Estimates from a network trained on simulations for possibly hypothetical materials (not simulated directly):

tetragonal silver aluminum oxide (AgAlO$_{2}$) (space group I4$_{1}$/amd) / ML-r²SCAN shifted to the HSE06 gap / refractive index for 589 nm light polarised normal to the c axis 2.19
orthorhombic LiPtCl$_{3}$ (space group Pnma) / ML-r²SCAN+rVV10 / ρ 4.89 g/cm^3
triclinic Hf$_{3}$Si$_{2}$Ni$_{4}$Au$_{9}$ (space group P1) / ML-r²SCAN / E$_{ZPE}$ 25.4 meV atom⁻¹
trigonal Ac$_{3}$SnS$_{2}$ (space group P$\bar{3}$m1) / ML-r²SCAN / interband ε$_{2}$ at 1 eV 15.0
orthorhombic V$_{2}$Ru$_{5}$P (space group Pbam) / ML-r²SCAN / magnetization M 0.000 μ_B/atom
cubic NdCoAs (space group F$\bar{4}$3m) / ML-GGA-PBEsol (remark: 4f moments left out) / magnetic energy difference ΔE = E$_{other}$ − E$_{FM}$ (lowest-energy other order) 9 meV per magnetic atom
monoclinic SrLaCuSe$_{3}$ (space group Pm) / ML-r²SCAN+rVV10 / conduction-band effective mass along c 1.05 m_0
trigonal K$_{3}$NaLi$_{2}$NpTlCl$_{12}$ (space group P$\bar{3}$m1) / ML-r²SCAN+rVV10 shifted to the HSE06 gap / Δn (long-wavelength limit) 0.0251